Machine-learning estimates, not calculations

Task: estimate the ML-predicted r2SCAN+rVV10 result for cubic CeO<sub>2</sub>(111) on a rhombohedral Ca<sub>2</sub>AsI(0001) substrate.
Answer: interface separation energy 0.17 J/m^2

Q: What does ML-predicted r2SCAN+rVV10 give for cubic Ir(110) on a rhombohedral Ni<sub>3</sub>C(10-14) substrate?
A: The interface separation energy is 5.53 J/m^2.

Q: What does ML-predicted r2SCAN+rVV10 give for tetragonal TiAl<sub>3</sub>(101) on a bcc W(110) substrate?
A: The interface separation energy is 4.28 J/m^2.

Q: What does ML-predicted r2SCAN+rVV10 give for orthorhombic ZrGe<sub>2</sub>(010) on a tetragonal TaAs(001) substrate?
A: The interface separation energy is 4.39 J/m^2.

Q: What does ML-predicted r2SCAN+rVV10 give for hexagonal Ta<sub>5</sub>N<sub>6</sub>(0001) on a bcc Mo(111) substrate?
A: The interface separation energy is 3.48 J/m^2.

Task: estimate the ML-predicted r2SCAN+rVV10 result for hexagonal LaGa<sub>2</sub>(0001) on a C15 ScNi<sub>2</sub>(111) substrate.
Answer: interface separation energy 3.4 J/m^2

Task: estimate the ML-predicted r2SCAN+rVV10 result for β-Mo<sub>2</sub>N(100) on a cubic YZn(111) substrate.
Answer: interface separation energy 2.82 J/m^2

Task: estimate the ML-predicted r2SCAN+rVV10 result for Sc(0001)/SrF<sub>2</sub>(110) (remark: this method failed a lab check: a work of adhesion's change between two substrates).
Answer: work of interfacial separation per unit area 0.84 J/m^2

Q: What does ML-predicted r2SCAN+rVV10 give for Pm-3m ThRh3(110) on P63/mcm Zr5Al3C(10-10)?
A: The interface separation energy is 4.78 J/m^2.

Task: estimate the ML-predicted r2SCAN+rVV10 result for fcc Pd(100) on a cubic V<sub>3</sub>Si(110) substrate.
Answer: interface separation energy 5.06 J/m^2

Q: What does ML-predicted r2SCAN+rVV10 give for orthorhombic Mo<sub>2</sub>C(101) on a hexagonal Dy(0001) substrate?
A: The interface separation energy is 3.87 J/m^2.

Q: What does ML-predicted r2SCAN+rVV10 give for cubic SrHg(110) on a trigonal MgCl<sub>2</sub>(0001) substrate (remark: this method failed a lab check: work of separation)?
A: The interface separation energy is 0.25 J/m^2.